# Neural-network predictions for possibly hypothetical materials

ML-r²SCAN+rVV10 predicts that Hf7O7SbSc (P4/nmm, #129) has a ΔEf of -2.7 eV atom⁻¹.
ML-r²SCAN predicts that BBr2CdH4Na (P21/m, #11) has a predicted VBM–CBM gap of 4.5 eV.
ML-r²SCAN gives CaLaGa2Si3Ni4 (P3m1) a Drude plasma frequency of 4.7 eV.
ML-r²SCAN, quasi-harmonic to first order gives CoY (Fd-3m, #227) an αV/3 at room temperature (r2SCAN) of 11 ppm/K.
ML-r²SCAN with HSE06 band edges gives N replacing O (N_O) in KO5Sr2Ta (Immm, #71) (remark: further charges may be stable) a (0/1-) CTL above the VBM of 1.8 eV.
ML-r²SCAN and r²SCAN+rVV10 predicts that GeP (P63/mmc, #194) has a high-frequency dielectric constant of 10.
ML-r²SCAN+rVV10 gives HfS6Sn2 (C2/m, #12) (T = 300 K) a κL (isotopically pure) of 6 W/(m·K).
ML-r²SCAN+rVV10 gives a (100) slab of Cd8Hg7MoS8Se8 (P1, #1) a γ_surf of 0.4 J m-2.
ML-GW (G₀W₀@r²SCAN) gives Be4S5Zn (Cmc21, #36) a predicted VBM–CBM gap of 5.2 eV.
an ML model of a dielectric-dependent hybrid+SOC gives the interface of YGaO3 with Ba0.5Sr0.5Hf0.25Ti0.75O3, pseudomorphic on Ba0.5Pb0.5TiO3(001) (remark: this method failed a lab check) a valence band discontinuity ΔEv (positive if higher in the first layer) of -0.2 eV.
ML-r²SCAN gives Co4Fe6O2Pd3Pt15 (Fddd, #70) a Drude plasma frequency of 3.7 eV.
ML-r²SCAN predicts that Ni46Co33P21 metallic glass (at.%) (remark: a learned potential made the glass) has a density of 8.1 g/cm³.
ML-r²SCAN predicts that an amorphous SiO2–HfO2 dielectric stack incorporating a layer of La–Sc–O with cation fractions of 50% La and 50% Sc (remark: a learned potential made the glass; this method failed a lab check; the HfO2 is largely crystalline) has a ΔVt of -0.42 V.
ML-r²SCAN+rVV10 predicts that the 1T-TaS2/monolayer PdSe2 contact has a work of adhesion W_adh for rigid separation of 0.3 J m-2.
ML-HSE predicts that AuGe2Y2Zn (P2/m, #10) has a predicted VBM–CBM gap of 0.0 eV.
an ML model of the study of adsorption in HSE06 (starting from r²SCAN's structures) predicts that a (100) slab of Bi3O6Y (Pa-3, #205) has a DFT-HSE06 adsorption energy of atomic fluorine of 1.0 eV.
ML-r²SCAN+rVV10 with HSE06 band edges predicts that Ge replacing Sn (Ge_Sn) in Se4SnZn2 (I-4, #82) (optimal growth conditions for forming the defect) (remark: further charges may be stable) has an E_form (EF at midgap) of 0.1 eV.
ML-GGA-PBEsol gives HfN4Ti3 (I-42m, #121) a ρ(300 K) of 22 μΩ cm.
ML-r²SCAN gives a (100) slab of NbO4Y (P21/c, #14) (from the bulk band edges) an ionization potential (IP) of 6.6 eV.
ML-r²SCAN gives Cs3H6Ir (Fm-3m, #225) a K0 of 19 GPa.
ML-r²SCAN gives Ni2Ru3Sr (P4/mmm, #123) a K0 of 124 GPa.
ML-r²SCAN gives GaGe2Nb2Si (Pmma, #51) a G-modulus of 103 GPa.
ML-r²SCAN predicts that PrSc5 (P6/mmm) has a G-modulus of 32 GPa.
ML-r²SCAN gives Nb20O3VW4 (P4mm, #99) a ΔEf of -0.4 eV atom⁻¹.
ML-r²SCAN predicts that Cu2Ge4NbTi (P4mm, #99) has a G-modulus of 90 GPa.
ML-r²SCAN+U predicts that a (101) slab of F3O3V2 (P1, #1) has a γ_surf of 0.4 J m-2.
ML-HSE predicts that a Cr self-interstitial (Cr_i) in Cr4GaNaS8 (F-43m, #216) (remark: further charges may be stable) has a (1+/0) CTL above the VBM of 1.5 eV.
ML-r²SCAN+rVV10 predicts that the Au(100)/monolayer GeS contact has a work of adhesion W_adh for rigid separation of 1.0 J m-2.
ML-r²SCAN+rVV10 with HSE06 band edges predicts that the TiN(100)/monolayer PdSe2 contact (remark: this method failed a lab check) has an electron injection barrier of 0.7 eV.
ML-r²SCAN predicts that CuMoC2O4NH5 (P-1) (at 300 K) has a κL (isotopically pure) of 1.9 W/(m·K).
ML-r²SCAN+rVV10 gives a-(Ta2O5)0.205(ZrO2)0.337(SiO2)0.265(TiO2)0.193 (remark: a learned potential made the glass) a Young's modulus of 95 GPa.
ML-r²SCAN gives a (001) slab of BaGe3O10Sc2 (P21/m, #11) (from the bulk band edges) an ionization potential (IP) of 6.5 eV.